ML-DFT-r2SCAN predicts that the (112) surface of BaPdTl3 (space group I4mm) has a surface energy γ of 0.52 J m-2.

ML-DD-RSH-CAM predicts that a holmium atom occupying a nickel lattice site in rubidium nickel trifluoride (space group P6$_{3}$/mmc) (remark: further charges may be stable; 4f levels left out) has an acceptor ionization energy (0/−) of 8.01 eV.

ML-r2SCAN+rVV10 gives Al46Ga18Te36 glass (remark: a learned potential made the glass) an energy of formation ΔEf of -0.21 eV atom⁻¹.

ML-DFT-r2SCAN predicts that Ag and B on each other's sites in AgBSe2 (space group R3c) (charge: 0) has a formation energy of a pair of neighbouring anti-site defects of 2.10 eV.

ML-r2SCAN+rVV10 gives Re(0001) on VSi-ended V3Si(001) (A15 structure) (remark: this method failed a lab check) an interface separation energy of 4.98 J m-2.

ML-DFT-r2SCAN predicts that Ba2TaN3 (space group C2/c) (remark: without LO-TO splitting) has a highest optical phonon frequency at Γ of 914 cm^-1.

ML-r2SCAN+rVV10 with HSE06 band edges gives P21/c MoO2(10-1) on Pmn21 Cu3AsS4(010) (remark: this method failed a lab check) an Ec − EF at the interface of 0.42 eV.

ML-DFT-r2SCAN gives the (1-10) facet of RaSrCdB2S6 (space group P1) an ionization potential (IP) of 5.36 eV.

ML-DFT-r2SCAN gives glassy B11Co76Nb3Zr10 (remark: a learned potential made the glass) a density (d) of 8.29 g/cm^3.

ML-DFT-r2SCAN predicts that In in contact with SiGe (110) has a specific interfacial energy of 0.54 J m-2.

ML-DFT-r2SCAN predicts that the Nb_Hf–Hf_Nb double antisite in HfNb3Ga2Al2 (space group P3m1) (charge: 0) has a formation energy of a pair of neighbouring anti-site defects of 0.10 eV.

ML-DFT-r2SCAN gives the (010) facet of RbSbS3 (space group Pca21) an ionization potential (IP) of 5.11 eV.